Estimated by a model fitted to DFT

estimated DFT-HSE06 gives Cd on Zr's site next to Li on Zr's site in monoclinic ZrO2 (space group P21/c) a complex binding energy for (Cd(Zr)–Li(Zr))⁻¹ formed from Cd(Zr)⁰ + Li(Zr)⁻¹ (positive means attraction) of 1.14 eV.
ML-DFT-HSE06 predicts that the Mn-Y pair (MnZr–YHf) in ordered Hf₀.₅Zr₀.₅O₂ (space group Pc) (ordered mixed crystal) has a complex binding energy for (Mn(Zr)–Y(Hf))⁰ formed from Mn(Zr)⁺¹ + Y(Hf)⁻¹ (positive means attraction) of 0.31 eV.
surrogate DFT-HSE06 gives Al on La's site next to In on La's site in hexagonal La2O3 (space group P-3m1) a complex binding energy for (Al(La)–In(La))⁺¹ formed from Al(La)⁺¹ + In(La)⁰ (positive means attraction) of 0.18 eV.
ML-predicted DFT-HSE06 gives Cu on Hf's site next to Sr on Hf's site in monoclinic HfO2 (space group P21/c) a complex binding energy for (Cu(Hf)–Sr(Hf))⁻¹ formed from Cu(Hf)⁻¹ + Sr(Hf)⁰ (positive means attraction) of 1.65 eV.